These calculated values have been blurred a little, so none is exact

We ran approximate HSE06 on sulfur replacing oxygen complexed with a copper interstitial in alpha-quartz silicon dioxide (remark: S_O–Cu_i(+2) is lower with its parts further apart) and found that its (+2/+1) level's depth below the conduction band minimum is 6.45 eV.

When beryllium at a substitutional site complexed with a hydrogen interstitial in cubic carbon in Fd-3m, no. 227 is calculated with approximate HSE06, the pair binding energy (neutral pair from neutral constituents, positive if bound) is 4.15 eV.

We ran approximate HSE06 on fluorine replacing oxygen complexed with an oxygen vacancy in zircon-type ZrSiO<sub>4</sub> and found that its pair binding energy (neutral pair from neutral constituents, positive if bound) is 0.82 eV.

We ran approximate HSE06 on magnesium replacing gallium complexed with zinc replacing gallium in β-gallia in C2/m, no. 12 (remark: the host may rearrange around Mg_Ga–Zn_Ga(+1)) and found that its (+1/0) level's depth below the conduction band minimum is 3.57 eV.

We ran approximate HSE06 on fluorine replacing oxygen complexed with an aluminum vacancy in α-aluminium oxide (remark: F_O–v_Al(+3) can rearrange into a lower defect; the host may rearrange around F_O–v_Al(+3); the host may rearrange around F_O–v_Al(+2)) and found that its (+3/+2) level relative to the valence band maximum is 0.02 eV.

When boron at a substitutional site complexed with platinum at a substitutional site in silicon is calculated with approximate HSE06, the (+1/0) level relative to the valence band maximum is 1.13 eV.

We ran approximate HSE06 on beryllium replacing gallium complexed with an arsenic vacancy in CuAu-type In<sub>0.5</sub>Ga<sub>0.5</sub>As (ordered alloy phase) and found that its pair binding energy (Fermi level in the middle of the gap, positive if bound) is 0.64 eV.

We ran approximate HSE06 on germanium replacing zirconium complexed with scandium replacing zirconium in m-zirconium oxide and found that its pair binding energy ((Ge<sub>Zr</sub>–Sc<sub>Zr</sub>)<sup>0</sup> formed from Ge<sub>Zr</sub><sup>0</sup> + Sc<sub>Zr</sub><sup>0</sup>, positive if bound) is 0.66 eV.

When a vacancy of As next to interstitial H in zinc-blende GaAs in F-43m is calculated with approximate HSE06 (remark: v_As–H_i(-2) can rearrange into a lower defect; v_As–H_i can rearrange into a lower defect; v_As can rearrange into a lower defect), the pair binding energy ((V<sub>As</sub>–H<sub>i</sub>)<sup>-2</sup> formed from V<sub>As</sub><sup>-1</sup> + H<sub>i</sub><sup>-1</sup>, positive if bound) is 1.26 eV.

We ran approximate HSE06 on Ca on Y's site next to Ca on Y's site in cubic Y2O3 in Ia-3 and found that its pair binding energy ((Ca<sub>Y</sub>–Ca<sub>Y</sub>)<sup>-2</sup> formed from Ca<sub>Y</sub><sup>-1</sup> + Ca<sub>Y</sub><sup>-1</sup>, positive if bound) is -0.47 eV.

When P on Si's site in Si2N2O in Cmc21 is calculated with approximate HSE06, the (+1/-1) level relative to the valence band maximum is 4.76 eV.

When fluorine replacing oxygen complexed with magnesium replacing indium in cubic indium sesquioxide is calculated with approximate HSE06, the (+1/0) level relative to the valence band maximum is 0.73 eV.

When interstitial iron diffusion in hexagonal lanthanum(III) oxide (singly positive, unpaired electrons: 3) is calculated with approximate r²SCAN, the E<sub>mig</sub> within the (0 0 1) plane is 1.13 eV.

When magnesium replacing hafnium complexed with strontium replacing hafnium in monoclinic hafnium dioxide in P2<sub>1</sub>/c, no. 14 is calculated with approximate HSE06 (remark: the host may rearrange around Mg_Hf–Sr_Hf(+1); a lower state of Mg_Hf–Sr_Hf(+1) may be missing; the host may rearrange around Mg_Hf–Sr_Hf(0)), the (+1/0) level relative to the valence band maximum is 0.79 eV.

We ran approximate HSE06 on vacancy-mediated indium diffusion on the titanium sublattice in anatase titania (net charge -5) (remark: The guest and the vacancy have formal charges of one sign, so they may repel, and be kept together only by the definition) and found that its migration barrier E<sub>m</sub> in the [0 1 0] direction is 2.58 eV.

When yttrium replacing aluminum complexed with a native nitrogen interstitial in aluminum nitride is calculated with approximate HSE06, the pair binding energy ((Y<sub>Al</sub>–N<sub>i</sub>)<sup>0</sup> formed from Y<sub>Al</sub><sup>0</sup> + N<sub>i</sub><sup>0</sup>, positive if bound) is 0.86 eV.

When fluorine replacing oxygen complexed with a titanium vacancy in antiferrodistortive strontium titanium oxide is calculated with approximate HSE06 (remark: sensitive to the host's soft mode; the perfect host can distort, which the reference lacks; the host may rearrange around F_O–v_Ti(0); F_O–v_Ti can rearrange into a lower defect; the host may rearrange around v_Ti(0); v_Ti can rearrange into a lower defect), the pair binding energy (neutral pair from neutral constituents, positive if bound) is 3.07 eV.

When interstitial fluorine diffusion in germanium (singly negative) is calculated with approximate HSE06, the 3D migration barrier is 0.83 eV.

We ran approximate HSE06 on a hydrogen interstitial complexed with a hydrogen interstitial in cadmium telluride and found that its pair binding energy ((H<sub>i</sub>–H<sub>i</sub>)<sup>0</sup> formed from H<sub>i</sub><sup>-1</sup> + H<sub>i</sub><sup>+1</sup>, positive if bound) is 2.53 eV.

When magnesium replacing silicon complexed with a carbon vacancy in 4H-silicon carbide is calculated with approximate HSE06, the (+1/0) level relative to the valence band maximum is 0.24 eV.

When nitrogen replacing oxygen complexed with silicon replacing hafnium in monoclinic ordered Hf<sub>0.5</sub>Zr<sub>0.5</sub>O<sub>2</sub> in Pc, no. 7 (ordered alloy phase) is calculated with approximate HSE06 (remark: N_O–Si_Hf(+4) has rearranged away from the named sites), the (+4/+3) level relative to the valence band maximum is 1.79 eV.

We ran approximate HSE06 on an oxygen–zinc divacancy in zinc(II) oxide and found that its pair binding energy ((V<sub>O</sub>–V<sub>Zn</sub>)<sup>0</sup> formed from V<sub>O</sub><sup>+2</sup> + V<sub>Zn</sub><sup>-2</sup>, positive if bound) is 2.66 eV.

We ran approximate HSE06 on magnesium replacing gallium complexed with manganese replacing gallium in gallium(III) nitride and found that its pair binding energy ((Mg<sub>Ga</sub>–Mn<sub>Ga</sub>)<sup>-2</sup> formed from Mg<sub>Ga</sub><sup>-1</sup> + Mn<sub>Ga</sub><sup>-1</sup>, positive if bound) is -0.47 eV.

When strontium replacing lanthanum complexed with a hydrogen interstitial in rhombohedral perovskite lanthanum aluminum oxide is calculated with approximate HSE06, the pair binding energy ((Sr<sub>La</sub>–H<sub>i</sub>)<sup>-2</sup> formed from Sr<sub>La</sub><sup>-1</sup> + H<sub>i</sub><sup>-1</sup>, positive if bound) is -0.49 eV.